Machine-learning estimates, not calculations

α-quartz GeO2 (P3121), H diffusing interstitially, -1 charge state / ML-DFT-r2SCAN / migration barrier: 0.67 eV
diamond-cubic Ge, interstitial Fe complexed with Cl at a substitutional site (Fe_{i}–Cl_{Ge}) / estimated DFT-HSE06 / binding energy E_b (> 0 is attractive) for Cl_{Ge}¹⁺ + Fe_{i}¹⁺ -> (Cl_{Ge}–Fe_{i})²⁺: 0.67 eV
anatase TiO2, O-site N complexed with Ti-site Hf (N_{O}–Hf_{Ti}) / ML-predicted DFT-HSE06 / binding energy E_b (> 0 is attractive) for Fermi energy at mid-gap: -0.13 eV
ordered Hf0.5Zr0.5O2 (Pc), interstitial F complexed with Hf-site Y (F_{i}–Y_{Hf}), ordered mixed crystal / ML-estimated DFT-HSE06 (remark: shallow levels aren't counted) / (2-/1-) charge transition level above the VBM: 1.36 eV
wurtzite GaN, interstitial F complexed with Ga-site Sr (F_{i}–Sr_{Ga}) / ML-predicted DFT-HSE06 (remark: shallow levels aren't counted) / (1-/0) charge transition level above the VBM: 1.05 eV
zinc-blende ZnSe (F-43m), Co diffusing interstitially, +1 charge state / ML-predicted DFT-r2SCAN / migration barrier: 0.43 eV
β-Si3N4, interstitial K complexed with Si-site As (K_{i}–As_{Si}) / estimated DFT-HSE06 / binding energy E_b (> 0 is attractive) for Fermi energy at the valence band edge: -0.58 eV
diamond-cubic C (Fd-3m), diffusion of C-site Li via C vacancies, -2 charge state / ML-predicted DFT-r2SCAN / migration barrier: 7.17 eV
bixbyite In2O3, interstitial O complexed with In-site Na (O_{i}–Na_{In}) / ML-estimated DFT-HSE06 / binding energy E_b (> 0 is attractive) for Fermi energy at the conduction band edge: 0.26 eV
BN (F-43m), N-site S complexed with N on the B site (S_{N}–N_{B}) / ML-estimated DFT-HSE06 / binding energy E_b (> 0 is attractive) for N_{B}¹⁻ + S_{N}¹⁺ -> (N_{B}–S_{N})⁰: 2.93 eV
fluorite-type CaF2 (Fm-3m), Au diffusing interstitially, -1 charge state / surrogate DFT-r2SCAN / migration barrier: 1.19 eV
zinc-blende AlAs (F-43m), Se diffusing interstitially, +2 charge state / surrogate DFT-r2SCAN / migration barrier: 1.3 eV
2H-AlN, Al-site Mn complexed with Al-site Hf (Mn_{Al}–Hf_{Al}) / ML-predicted DFT-HSE06 (remark: shallow levels aren't counted) / (0/1+) charge transition level below the CBM: 3.85 eV
c-Si, interstitial Ni complexed with interstitial Na (Ni_{i}–Na_{i}) / ML-DFT-HSE06 / binding energy E_b (> 0 is attractive) for Na_{i}¹⁺ + Ni_{i}⁰ -> (Na_{i}–Ni_{i})¹⁺: 0.06 eV
wurtzite ZnO (P63mc), N diffusing interstitially, +3 charge state / surrogate DFT-r2SCAN / migration barrier: 1.42 eV
3C-SiC (F-43m), diffusion of C-site I via C vacancies, -1 charge state / ML-DFT-HSE06 / migration barrier: 4.91 eV